Machine-learning estimates, not calculations

Q: What does ML-r2SCAN+rVV10 give for cubic Mo3Ge (100) covered by cubic Nb3Pt (100)?
A: The work per unit area to separate the interface into two free surfaces is 5.34 J/m2.